Surrogate-model predictions

Calculations on a tetragonal Ta2Ni(110)/cubic YPt3(111) stack with estimated r2SCAN+rVV10 yield an ideal work of separation (W_sep) of 4.82 J/m^2.
Calculations on Pm-3m NdCd(100) on Im-3m W(100) with estimated r2SCAN+rVV10 yield an ideal work of separation (W_sep) of 3.37 J/m^2.
With estimated r2SCAN+rVV10, we obtain for a pyrite-type palladium diarsenide (100)/orthorhombic SRO(010) stack an ideal work of separation (W_sep) of 1.28 J/m^2.
Calculations on an orthorhombic hafnium monosilicide (110)/bcc molybdenum(110) stack with estimated r2SCAN+rVV10 yield an ideal work of separation (W_sep) of 4.14 J/m^2.
With estimated r2SCAN+rVV10, we obtain for the lanthanum(001)–B-type pentoxide-structured tantalum pentoxide (100) interface (remark: this method failed a lab check: a work of adhesion's change between two substrates) a separation work of 1.89 J/m^2.
With estimated r2SCAN+rVV10, we obtain for a cubic rhodium silicide (111)/hexagonal Pt2B(0001) stack an ideal work of separation (W_sep) of 3.44 J/m^2.
Calculations on a fcc copper(111)/silicon carbide (100) (F-43m) stack with estimated r2SCAN+rVV10 (remark: this method failed a lab check: work of separation) yield an ideal work of separation (W_sep) of 4.27 J/m^2.
With estimated r2SCAN+rVV10, we obtain for Fd-3m YNi2(110) on P42/n Ag4SiO4(111) (remark: this method failed a lab check: work of separation) an ideal work of separation (W_sep) of 3.26 J/m^2.
Calculations on a titanium disilicide (001) (Fddd)/cubic copper(I) iodide (110) stack with estimated r2SCAN+rVV10 (remark: this method failed a lab check: work of separation) yield an ideal work of separation (W_sep) of 1.27 J/m^2.
With estimated r2SCAN+rVV10, we obtain for P42/mnm MgH2(110) on F-43m GaSb(110) an ideal work of separation (W_sep) of 0.75 J/m^2.
Calculations on Pm-3n V3Si(100) on I41/amd ZrSiO4(110) with estimated r2SCAN+rVV10 (remark: this method failed a lab check: work of separation) yield an ideal work of separation (W_sep) of 1.52 J/m^2.
With estimated r2SCAN+rVV10, we obtain for a fluorite-type nickel disilicide (110)/hexagonal molybdenum mononitride (10-10) stack an ideal work of separation (W_sep) of 3 J/m^2.
With estimated r2SCAN+rVV10, we obtain for the palladium(111)–titanium dioxide (110) (brookite type) interface (remark: this method failed a lab check: a work of adhesion's change between two substrates) a separation work of 1.02 J/m^2.
Calculations on R-3m SrSn2As2(0001) on P42/nmc ZrO2(101) with estimated r2SCAN+rVV10 (remark: this method failed a lab check: work of separation) yield an ideal work of separation (W_sep) of 0.39 J/m^2.
With estimated r2SCAN+rVV10, we obtain for a fcc gold(111)/rhombohedral boron(10-11) stack (remark: this method failed a lab check: work of separation) an ideal work of separation (W_sep) of 2.75 J/m^2.
With estimated r2SCAN+rVV10, we obtain for a hexagonal LaZn5(0001)/tetragonal dihafnium silicide (001) stack an ideal work of separation (W_sep) of 3.45 J/m^2.